Rough figures, taken from calculations and perturbed at random.

For a system consisting of the beryllium–beryllium complex (Be_Si–Be_Si) in 4H-SiC (P6₃mc) (remark: Be_Si–Be_Si can rearrange into a lower defect), the approximate HSE06 (3−/2−) charge transition level above the VBM is 2.09 eV.
Next is the copper–sulfur complex (Cuᵢ–S_O) in m-HfO₂ (remark: the host may rearrange around S_O–Cu_i(+8); S_O–Cu_i(+8) may not be converged; S_O–Cu_i(+7) may not be converged; the host may rearrange around S_O–Cu_i(+7); a level of S_O–Cu_i may be missing), where approximate r2SCAN puts the (7+/8+) charge transition level above the VBM at 0.1 eV.
Based on approximate HSE06, the (4−/2−) charge transition level above the VBM for Mg on Al's site next to Si on Al's site in α-Al2O3 (R-3c) (remark: some electrons of Mg_Al–Si_Al(-4) may be the host's own) is estimated at 8.2 eV.
In the approximate HSE06 description of the tungsten–magnesium complex (W_Hf–Mg_Hf) in monoclinic ordered Hf₀.₅Zr₀.₅O₂ (Pc, atomically ordered alloy), the (0/+) charge transition level above the VBM is about 0.77 eV.
Result for the arsenic–arsenic complex (As_Te–As_Te) in zinc-blende CdTe (F4̄3m) (remark: a lower state of As_Te–As_Te(-1) may be missing), approximate HSE06 level, (2−/−) charge transition level above the VBM: about 0.34 eV.
Our approximate HSE06 estimate of the (2+/3+) charge transition level above the VBM for the strontium–nitrogen complex (Sr_Hf–N_O) in polar orthorhombic HfO₂ (Pca2₁) (remark: the host may rearrange around N_O–Sr_Hf(+3)) is 1.13 eV.
Approximate PBE0 | the oxygen–vacancy complex (Oᵢ–Vac_Si) in beta-Si₃N₄ (P6₃/m) (remark: v_Si–O_i(-4) may not be converged; v_Si–O_i can rearrange into a lower defect) | (4−/3−) charge transition level above the VBM | 3.68 eV
Note on the vacancy–calcium complex (Vac_Ga–Ca_Ga) in wurtzite GaN (P6₃mc) (remark: Ca_Ga–v_Ga(-4) may not be converged; Ca_Ga–v_Ga can rearrange into a lower defect): (4−/3−) charge transition level above the VBM with approximate r2SCAN is 1.61 eV.
With the approximate PBE0 functional, the (0/+) charge transition level above the VBM for F on O's site next to a vacancy of O in θ-Al2O3 (C2/m) works out to about 6.4 eV.
Approximate r2SCAN predicts the (3+/5+) charge transition level above the VBM for C on O's site next to W on In's site in bixbyite In2O3 (Ia-3) (remark: C_O–W_In(+5) has rearranged away from the named sites; the host may rearrange around C_O–W_In(+5); C_O–W_In(+5) may not be converged; a level of C_O–W_In may be missing) to be 0.17 eV.
The (0/+) charge transition level above the VBM that approximate r2SCAN assigns to the oxygen–aluminum complex (Oᵢ–Al_Si) in 4H-SiC is about -0.05 eV.
